## Cu2O14Sc4Sr9(1 0 0) (C2/m, no. 12), from the bulk band edges
ML-HSE06 results
ionization energy: 3.7 eV

## B8H4O4Sn(0 0 1) (C2, no. 5), from the bulk band edges
ML-HSE06 results
ionization energy: 6.0 eV

## B2N4OSr4(1 0 1) (Cmce, no. 64), from the bulk band edges
ML-r2SCAN results
ionization energy: 3.4 eV

## FeP3O9 (P-1), (01-1) surface, from the bulk band edges
ML-HSE06 results
ionization energy: 10.3 eV

## O4Pb2Th(0 0 1) (I4/mmm, no. 139), from the bulk band edges
ML-r²SCAN+U results
ionization energy: 4.7 eV

## AlCa3P3(1 0 2) (Pnma, no. 62), from the bulk band edges
ML-r2SCAN results
ionization energy: 3.3 eV

## RbS2Tm(10-11) (R-3m, no. 166), from the bulk band edges
ML-HSE06 results
remark: 4f levels left out
ionization energy: 4.8 eV

## K3Ca2Cd2Sb4As (P21), (100) surface, from the bulk band edges
ML-r²SCAN+rVV10 results
ionization energy: 2.5 eV

## MgSO4·11H2O(0 1 -1) (P-1, no. 2), from the bulk band edges
ML-r2SCAN results
ionization energy: 6.8 eV

## N4S2Sr5(1 1 0) (P4/ncc, no. 130), from the bulk band edges
ML-r2SCAN results
ionization energy: 2.8 eV

## CuF11NaPb2(0 1 0) (P-1, no. 2), from the bulk band edges
ML-HSE06 results
ionization energy: 10.3 eV

## Cl6PtTl2(1 1 0) (Fm-3m, no. 225), from the bulk band edges
ML-HSE06 results
ionization energy: 7.9 eV

## O4SrU(0 1 0) (Pbcm, no. 57), from the bulk band edges
ML-HSE06 results
ionization energy: 5.9 eV

## In2O(AsO4) (P-1), (10-2) surface, from the bulk band edges
ML-r2SCAN results
ionization energy: 6.7 eV

## ordered Ba0.5Ca0.5ZnSnN2(0 0 1) (Pm, no. 6), from the bulk band edges
ML-HSE06 results
ionization energy: 2.8 eV

## Ag2GeS2Se2Zn(1 0 0) (C2, no. 5), from the bulk band edges
ML-r2SCAN results
ionization energy: 5.2 eV

## F9GeNOTi(0 1 1) (P212121, no. 19), from the bulk band edges
ML-HSE06 results
ionization energy: 11.4 eV

## LuNbO4(0 1 1) (P2/c, no. 13), from the bulk band edges
ML-r2SCAN results
ionization energy: 6.3 eV

## AlBa3LaO8Si(1 0 0) (Pc, no. 7), from the bulk band edges
ML-HSE06 results
ionization energy: 6.3 eV

## Bi3Li3Se2Te4(0 1 0) (Pc, no. 7), from the bulk band edges
ML-r2SCAN results
ionization energy: 5.2 eV

## F6Fe4O(0 1 -1) (P-1, no. 2), from the bulk band edges
ML-r²SCAN+U results
ionization energy: 5.0 eV

## KTe2Y(0001) (R-3m, no. 166), from the bulk band edges
ML-HSE06 results
ionization energy: 2.1 eV

## Cs2Hg2S3(0 3 1) (Amm2, no. 38), from the bulk band edges
ML-HSE06 results
ionization energy: 5.1 eV

## FeMnO6SrY(01-12) (R3, no. 146), from the bulk band edges
ML-r2SCAN results
ionization energy: 5.4 eV

## As2CdSn(1 0 5) (I-42d, no. 122), from the bulk band edges
ML-HSE06 results
ionization energy: 5.1 eV

## Al2TeS2 (I41md), (110) surface, from the bulk band edges
ML-HSE06 results
ionization energy: 6.1 eV

## BaMo2O9Se(1 1 0) (Cmcm, no. 63), from the bulk band edges
ML-HSE06 results
ionization energy: 8.1 eV

## Bi2Te3(10-14) (R-3c, no. 167), from the bulk band edges
ML-HSE06 results
ionization energy: 5.2 eV

## BiF6Fe(1 1 0) (P-1, no. 2), from the bulk band edges
ML-r²SCAN+U results
ionization energy: 8.5 eV

## ordered BiGa2Te0.125S3.875(0 1 -1) (P1, no. 1), from the bulk band edges
ML-HSE06 results
ionization energy: 6.2 eV

## BaGeF6 (R-3m), (01-12) surface, from the bulk band edges
ML-HSE06 results
ionization energy: 10.5 eV